- Si0.83Mg0.17O1.59N0.16 glass: ML-r²SCAN (remark: a learned potential made the glass) ΔE_f -2.70 eV/atom
- monolayer WSSe (Se side down) on Mo(111): ML-r²SCAN+rVV10 with HSE06 band edges (remark: this method failed a lab check) Schottky barrier height for electrons 0.75 eV
- tetragonal ordered CdSn0.5Si0.5P2 (I-4, no. 82), Ca on the Cd site (Ca_{Cd}), growth conditions most conducive to defect formation: ML-r²SCAN with HSE06 band edges (remark: further charges may be stable) formation energy (E_F = E_g/2) 1.07 eV
- monoclinic AlNb6Mn4B3C8N8 (C2, no. 5), neutral C vacancy (V_{C}), carbon-rich environment: ML-r²SCAN formation energy 0.10 eV
- Ca0.53Si0.31B0.16O0.58N0.54 glass: ML-r²SCAN+rVV10 (remark: a learned potential made the glass) energy of formation -2.23 eV/atom
- Fm-3m Pt(111)/I4/mmm Ca4As2O(001): ML-r²SCAN+rVV10 with HSE06 band edges (remark: this method failed a lab check) Schottky barrier height for electrons 0.69 eV
- tetragonal PaCl4F (I4/m, no. 87): ML-r²SCAN+rVV10 effective mass of electrons 30 m0
- LaInO3/KTa0.25Sb0.75O3 heterojunction, strained to Ba0.5Sr0.5TiO3 (001): an ML model of a dielectric-dependent hybrid+SOC (remark: this method failed a lab check) conduction band step from LaInO3 to KTa0.25Sb0.75O3 -2.59 eV
- monoclinic MnMgO2F2 (P2/c, no. 13): ML-r²SCAN+U bulk modulus K 145 GPa
- tetragonal SnMnLi2S4 (P4_1, no. 76): ML-r²SCAN+U bulk modulus K 44.2 GPa
- In0.59Sn0.27Zn0.14O1.565 glass: ML-r²SCAN+rVV10 (remark: a learned potential made the glass) ρ 6.69 g/cm³
- tetragonal Mg2K2CsBr7 (I4/mmm, no. 139): ML-r²SCAN+rVV10 effective mass (holes) 2.76 m0
- F-43m InP(100) on top of I4_1/amd TiO2(101): ML-r²SCAN+rVV10 with HSE06 band edges valence band step from TiO2 to InP 2.94 eV
- hexagonal CuBaGe (P6_3/mmc, no. 194), (11-24) facet: ML-r²SCAN work function Φ 2.94 eV
- Gd2Ge2O7 (Pnma), (210) surface, from the bulk band edges: ML-HSE VBM depth below vacuum 8.01 eV
- Pb(111) on a Sr-terminated SrZrO3(101) substrate: ML-r²SCAN+rVV10 (remark: this method failed a lab check) work of interfacial separation per unit area 0.56 J m⁻²